Note: every value here is a machine-learned estimate of the named method's result; none was calculated or measured. Some random noise has been added.

Question: For interstitial Zn next to an extra H atom between lattice sites in germanium, what is the binding energy (neutral pair relative to its separate neutral parts, positive if bound) in ML-HSE06? Answer: 1.42 eV.
ML-HSE06 incremental interstitial binding energy for the Zr interstitial trapped by a cluster of two Te substituted next to a vacancy in Si (Fd-3m) (remark: all defects neutral): 1.9 eV.
For reference, the ML-HSE06 incremental binding energy (separate cluster and interstitial minus the combined complex, all neutral) for one Ni atom in an interstitial position held at a single Bi2V defect in Si (Fd-3m) is 2.1 eV.
In this work, the total neutral-cluster binding energy for the vacancy-centred SbGa3V cluster in germanium at the ML-HSE06 level is 3.0 eV.
For the binding energy of the 1NN complex of an extra Au atom between lattice sites with the Pd interstitial in SiGe (F-43m) (remark: all defects neutral), ML-HSE06 yields 1.31 eV.
Property: incremental interstitial binding energy; system: a single Ta interstitial trapped by a complex of one vacancy and four C on adjoining lattice sites in Ge (Fd-3m) (remark: all defects neutral); ML-HSE06 value: 5.9 eV.
Result for the first-neighbour pair formed by Ga on the Ge sublattice and an interstitial Cr atom in SiGe (F-43m), ML-HSE06 level, neutral-pair binding energy (positive when the pair is more stable than its separate neutral parts): 1.0 eV.
Result for silicon with a single Se atom replacing Si sitting right next to the H_Si substitutional defect, ML-HSE06 level, binding energy (energy released when two neutral defects form a neutral pair): 3.22 eV.
We consider an interstitial Pd atom and an extra Hf atom between lattice sites in adjacent positions in the Si lattice, for which the ML-HSE06 neutral-state binding energy is 1.27 eV.
Result for a defect pair in SiGe, ordered as zinc blende (the real alloy is random) with W at a site normally held by Si next to a single Ge vacancy (remark: all defects neutral), ML-HSE06 level, pair binding energy: 2.26 eV.
The pair binding energy (neutral charge states, negative if unbound) that ML-HSE06 assigns to a pair of adjacent defects in silicon comprising the Nb_Si substitutional defect and the In_Si substitutional defect is 1.6 eV.
We report the ML-HSE06 incremental interstitial binding energy for the Li interstitial added to a single Zn4V defect in Si (Fd-3m) (remark: all defects neutral) as 1.49 eV.
Density functional theory with ML-HSE06 puts the overall cluster binding energy (all species neutral, positive when more stable than the fully separated parts) for the Sb3GaV cluster in Ge at 5.4 eV.
The ML-HSE06 result for the interstitial-to-cluster binding energy of one Na atom in an interstitial position attached to a single Be2V defect in germanium (remark: all defects neutral) is 2.8 eV.
In the case of a complex of the Zr_i defect and the Y_Si substitutional defect at nearest-neighbour separation in SiGe (F-43m), the neutral binding energy (referenced to the two isolated neutral defects, positive if pairing is favoured) from ML-HSE06 is about 2.3 eV.
